Estimates, from a fitted model

# ML-estimated in-plane lattice constant [Å]; ML-estimated thermal conductivity λ [W/(m K)]; ML-estimated shear modulus [GPa]; ML-estimated bulk modulus [gigapascals]; ML-estimated average volume per atom [Å³]
cubic Sm<sub>0.2</sub>La<sub>0.8</sub> (space group Fm-3m, #225) | 5.898 9 16.2 29.9 36.4
hexagonal CdLi<sub>2</sub>Sn (space group P6<sub>3</sub>/mmc, #194) | 6.157 2.2 21.3 36.6 19.32
cubic LuO<sub>4</sub>Sb (space group Fm-3m, #225) | 6.80 4.7 77 179 12.05
K2BaV2CoSe8 (space group P-3m1) | 9.25 0.61 10.3 21.1 27.5
tetragonal Fe<sub>0.01</sub>Ga<sub>0.99</sub>LiO<sub>6</sub>S<sub>2</sub> (space group I-42d, #122) | 8.30 2.9 20.9 38.2 12.91
cubic Fe<sub>6</sub>Ga<sub>2</sub>O<sub>8</sub>Pt (space group Fm-3m, #225) | 6.93 3.9 60 183 10.99
Cs2Sn0.3Ti0.7Br6 (space group Fm-3m) | 11.67 0.36 6.0 11.5 35.1
Zr2Al0.28Bi0.72C (space group P63/mmc) | 3.587 15 79 136 18.00
rhombohedral As<sub>2</sub>BaH<sub>2</sub>O<sub>10</sub>Zn<sub>3</sub> (space group R-3m, #166) | 6.66 1.9 36.4 72 12.11
tetragonal BiNaOSe (space group P4/nmm, #129) | 4.025 0.9 24.0 51 20.5
cubic Ho<sub>4</sub>MgRh (space group F-43m, #216) | 13.92 0.9 25.1 61 26.1
NdMn₂N₂C (space group No. 139) | 3.946 5.4 73 134 12.44
hexagonal Ga<sub>2</sub>Si<sub>7</sub> (space group P-62m, #189) | 7.06 27 47.7 79 19.01
cubic AgBr<sub>6</sub>Cr<sub>6</sub> (space group Pa-3, #205) | 9.52 1.0 14.2 28.7 22.3
CsLiHgS2 (space group I4/mmm) | 4.517 0.74 14.8 27.3 26.0
hexagonal Rh<sub>5</sub>Si<sub>4</sub> (space group P6<sub>3</sub>/mmc, #194) | 5.511 18 89 204 13.40
hexagonal Bi<sub>5</sub>La<sub>3</sub>Nb (space group P6<sub>3</sub>/mcm, #193) | 9.90 6.8 25.5 63 29.2
tetragonal SiSmV (space group P4/nmm, #129) | 3.991 5.2 49.5 84 19.68
CeNi2B2N (space group I4/mmm) | 3.702 24 88 183 11.06
cubic In<sub>0.95</sub>Ga<sub>0.05</sub>Sb (space group F-43m, #216) | 6.66 7.2 22.3 47.2 33.9
cubic Cu<sub>0.16</sub>Ag<sub>0.84</sub>I (space group F-43m, #216) | 7.16 0.25 6.8 25.8 32.9
cubic Ba<sub>0.92</sub>Ni<sub>4</sub>Sb<sub>6.2</sub>Sn<sub>5.8</sub> (space group Im-3, #204) | 8.96 17 45.2 86 23.2
cubic Pd<sub>0.2</sub>Pt<sub>0.8</sub> (space group Fm-3m, #225) | 4.258 60 64 266 14.94
tetragonal Pt<sub>5</sub>Si<sub>2</sub>Y (space group I4/mmm, #139) | 6.97 11 66 200 15.97
YV4As2 (space group P42/mnm) | 8.11 5.5 72 132 15.84
cubic Mg<sub>3</sub>Sr (space group Pm-3m, #221) | 6.88 28 17.9 28.0 29.4
trigonal Ba<sub>2</sub>ClH<sub>3</sub> (space group P-3m1, #164) | 4.403 2.3 19.1 30.6 20.9
KMgBH6 (space group P321) | 7.31 2.8 14.2 22.2 11.26
cubic HgSe<sub>0.53</sub>S<sub>0.47</sub> (space group F-43m, #216) | 6.110 1.1 15.5 57 26.6
Zn2Ge (space group Fm-3m) | 6.247 26 34.0 72 17.94
cubic CoP<sub>2</sub>Ru (space group Pm-3m, #221) | 4.785 11 110 203 12.48
tetragonal GeHfZr (space group P4/nmm, #129) | 4.012 19 73 125 19.60